According to ML-DFT-r2SCAN, Sc3V10Ru2O20 (P3121) has an energy of formation of -2.63 eV/atom.
At the ML-HSE06, on the structure from r2SCAN0 level, ScCuW2O8 (P2/c) shows an electronic permittivity in HSE06 of 5.73.
According to ML-DFT-HSE06, YAuSe2 (Pmn21) has an electronic permittivity of 7.87.
At the ML model of the study of adsorption in HSE06+D4 (starting from r2SCAN+D4's structures) level, the (10-1) facet of CaHf7S12 (C2/m) shows an adsorption energy of CO by HSE06+D4 of -0.91 eV.